Machine-learning estimates, not calculations

RhSi (001) covered by Fe (110) / ML-predicted r2SCAN+rVV10 (remark: this method has passed no lab check, and failed one on pairs that react) / work of separation: 3.73 J m⁻²
IrO2 (100)/CrSi2 (10-10) interface / ML-predicted r2SCAN+rVV10 (remark: this method failed a lab check: work of separation) / work of separation: 4.39 J m⁻²
V8N (100)/MoB (001) interface / ML-predicted r2SCAN+rVV10 / work of separation: 5.99 J m⁻²
C2/c BiVO4(010) on P-421m BaSe3(001) / ML-predicted r2SCAN+rVV10 / work of separation: 0.46 J m⁻²